Estimates, from a fitted model

Columns: ML-estimated microhardness [GPa]; ML-estimated volume per atom V₀ [Å³]; ML-estimated bulk modulus [GPa]
Hf₂.₄Sn₀.₆Ni₂ (P4₂/mnm) = 10 17.0 150
Zr0.87Y0.13O1.926 = 15 11.8 180
Ir₀.₉₂La₀.₀₈Se₂ = 4.8 19.6 120
CCePt3 = 5.3 16.1 160
NiGeS = 7.0 15.0 120
LaCoC₂ = 10 13.8 150
GeO (germanium(II) oxide) = 3.5 15.0 40
NiAsPd = 2.7 13.6 150